Sr2Si4Pd3Rh3 in I4mm by ML-r2SCAN => position of the lowest plasmon resonance 15.2 eV
Pd₂Cu₅Hg₂ in #65 by ML-r2SCAN => largest principal plasma frequency 6.64 eV
Y₂Pd₆SiB in #166 by ML-r2SCAN => mean atomic volume 17.1 Å^3/atom
TlFeO(CO3) in Pbcm by ML-r²SCAN+U => E(lowest non-FM order) − E(FM) -134 meV per magnetic atom
Ca₂NiP in #38 by ML-r2SCAN => reflectance at a wavelength of 633 nm 44.0 %
B₄GeO₈ in #12 by ML-r2SCAN => Fröhlich coupling constant α for holes 4.3
Y₃Mg₃Ir₂Pt in #189 by ML-r2SCAN => Fermi-surface rms average of vF 3.84 ×10⁵ m/s
Zn₂FeNbO₆ in #146 by ML-r²SCAN+U => mh* (∥ c) 4.8 mₑ